Approximate values from a learned model for possibly hypothetical materials (not simulated directly).

[ML-DFT-r2SCAN] Ca2N on top of AlN (000-1): interfacial energy σ = 1.26 J m-2
[ML-r2SCAN+rVV10] Pb (111) on top of orthorhombic perovskite-structured YAlO3 (010) (remark: this method failed a lab check): ideal work of separation (W_sep) = 1.20 J m-2